Estimated by a model fitted to DFT

Q: What does ML-r²SCAN+rVV10 give for ZrGe2(010) on ZnAl2Se4(100) (remark: this method failed a lab check: work of separation)?
A: The work of separation W_sep is 1.01 J/m^2.

Task: estimate the ML-r²SCAN+rVV10 result for ScS(100) on YCrO3(100) (remark: this method failed a lab check: work of separation).
Answer: work of separation W_sep 1.36 J/m^2

Q: What does ML-r²SCAN+rVV10 give for Au(111)/YSi(111) (CrB structure) (remark: this method has passed no lab check, and failed one on pairs that react)?
A: The work of separation W_sep is 2.24 J/m^2.

Task: estimate the ML-r²SCAN+rVV10 result for P63/mmc Cr2AlC(10-10) on P63/mmc Ru(10-10).
Answer: work of separation W_sep 3.71 J/m^2

Q: What does ML-r²SCAN+rVV10 give for CdP2(110) on CaSnF6(01-12)?
A: The work of separation W_sep is 0.54 J/m^2.

Q: What does ML-r²SCAN+rVV10 give for NbC(100) on PtCoO2(11-20)?
A: The work of separation W_sep is 2.07 J/m^2.

Q: What does ML-r²SCAN+rVV10 give for Zn(0001)/CdF2(110) (fluorite structure) (remark: this method failed a lab check: a work of adhesion's change between two substrates)?
A: The work of separation W_sep is 0.88 J/m^2.

Q: What does ML-r²SCAN+rVV10 give for NbRh3(100) on CuAlSe2(101) (remark: this method failed a lab check: work of separation)?
A: The work of separation W_sep is 2.22 J/m^2.

Task: estimate the ML-r²SCAN+rVV10 result for Nb5Ge3(110) on RuP2(010) (remark: this method failed a lab check: work of separation).
Answer: work of separation W_sep 3.48 J/m^2

Q: What does ML-r²SCAN+rVV10 give for Na(110)/TiAl-terminated Ti3AlN(111) (antiperovskite structure) (remark: this method has passed no lab check, and failed one on pairs that react)?
A: The work of separation W_sep is 1.23 J/m^2.

Q: What does ML-r²SCAN+rVV10 give for TaGe2(10-10) on hexagonal CdS(11-20) (remark: this method failed a lab check: work of separation)?
A: The work of separation W_sep is 1.35 J/m^2.

Task: estimate the ML-r²SCAN+rVV10 result for SiTe2(0001) on ZnSnF6(01-12) (remark: this method failed a lab check: work of separation).
Answer: work of separation W_sep 0.19 J/m^2

Q: What does ML-r²SCAN+rVV10 give for ZrRu(110) on TaN(11-20) [P-6m2]?
A: The work of separation W_sep is 3.87 J/m^2.

Q: What does ML-r²SCAN+rVV10 give for Bi2Al4O9(010) on AlP(110)?
A: The work of separation W_sep is 0.79 J/m^2.

Q: What does ML-r²SCAN+rVV10 give for Co2MnSn(100) on TaN(10-10) [P-6m2]?
A: The work of separation W_sep is 3.7 J/m^2.

Q: What does ML-r²SCAN+rVV10 give for NiB(010) on Cu3Sn(001)?
A: The work of separation W_sep is 2.2 J/m^2.